Task: estimate the ML-r2SCAN with hybrid band edges result for amorphous Y0.7Al0.3O1.09N0.27 deposited on InGaAs2 (remark: a learned potential made the glass; this method failed a lab check).
Answer: conduction band offset (Y0.7Al0.3O1.09N0.27 minus InGaAs2) 2.41 eV

Task: estimate the ML-r²SCAN result for Bi7Nb24MnO72 (P1).
Answer: estimated bandgap 1.51 eV

Q: What does ML-r2SCAN+rVV10 with HSE06 band edges give for Fm-3m RbI(110) on R3m BaTiO3(11-20), fit 2?
A: The valence band discontinuity ΔE_v (positive if higher in RbI) is 0.49 eV.

Q: What does ML-r²SCAN give for N solute in Cu at 800 K?
A: The ΔG_seg at grain boundaries is -0.57 eV.

Task: estimate the ML-r2SCAN+rVV10 result for As2 S1 Se2 (R-3m) (remark: without LO-TO splitting).
Answer: maximum zone-center phonon frequency (no LO-TO splitting) 280 cm⁻¹

Q: What does ML-r2SCAN+rVV10 give for a-Al20Si17.9Hf4.7O22.4N35.1 (remark: a learned potential made the glass)?
A: The formation energy per atom (E_form) is -1.96 eV/atom.

Task: estimate the ML-r2SCAN+rVV10 result for a neutral As vacancy in As7 Cs6 Rb1 S15 Si1 (P1) (As-rich limit).
Answer: E_f 0.98 eV

Task: estimate the ML-HSE06 result for Ba3 Fe2 O9 Rh1 (P-3m1).
Answer: static k value 43.0

Task: estimate the ML-r²SCAN result for Ag4 Cu6 I11 Na1 (Cmcm).
Answer: estimated bandgap 1.67 eV

Task: estimate the ML-r2SCAN+rVV10 result for Au1 Ba1 Ir1 S4 (P21/m).
Answer: electron band mass 0.71 m₀

Task: estimate the ML-r²SCAN result for an In3Ta electrode on amorphous SiO2 (remark: a learned potential made the glass).
Answer: work of separation with slabs frozen at the interface geometry 0.07 J/m²

Task: estimate the ML-r²SCAN result for Ag1 Ga2 Y6 (Immm).
Answer: estimated bandgap 0.00 eV

Q: What does ML-r2SCAN with HSE06 band edges give for Ti3Ga on AlN(0001) (remark: this method failed a lab check)?
A: The n-type SBH is 2.80 eV.

Task: estimate the ML-r2SCAN with hybrid band edges result for amorphous Be0.6Ti0.4O1.4 deposited on GaN (remark: a learned potential made the glass; this method failed a lab check).
Answer: conduction band offset (Be0.6Ti0.4O1.4 minus GaN) 1.05 eV

Q: What does ML-HSE06 give for Ag1 Ga1 S1 Se1 (I212121)?
A: The estimated bandgap is 1.87 eV.

Task: estimate the ML-HSE06 result for the Gd1 In3 O9 Y2 (11-20) surface (P63cm) (from the bulk band edges).
Answer: ionization energy 6.58 eV

Task: estimate the ML-r²SCAN result for Nb6AlZr (Pm-3).
Answer: estimated bandgap 0.00 eV

Task: estimate the ML-r2SCAN+rVV10 with HSE06 band edges result for a Ru(11-20) contact to single-layer PtSe2 (remark: this method failed a lab check).
Answer: n-type SBH 1.53 eV

Q: What does ML-r²SCAN give for a neutral Au vacancy in Au3 Ba8 Zn1 (R-3m) (Au-rich limit)?
A: The E_f is 1.47 eV.

Q: What does ML-r²SCAN give for Al1 As6 Be1 Li1 Sn3 (P21)?
A: The shear modulus μ is 32.9 GPa.

Q: What does ML-r2SCAN+rVV10 with HSE06 band edges give for a Pt(110) contact to single-layer phosphorene (remark: this method failed a lab check)?
A: The n-type SBH is 0.42 eV.

Q: What does ML-r²SCAN give for Fe1 Pt3 Ta12 (Pmmm)?
A: The estimated bandgap is 0.00 eV.

Q: What does ML-r2SCAN+rVV10 give for the (100) surface of Hg2GeSe4 (I-4) (from the bulk band edges)?
A: The ionization energy is 5.97 eV.

Task: estimate the ML-r2SCAN+rVV10 with HSE06 band edges result for ZnCN2(110) [I-42d] covered by Fe2O3(0001) [R-3c].
Answer: valence band discontinuity ΔE_v (positive if higher in Fe2O3) 0.40 eV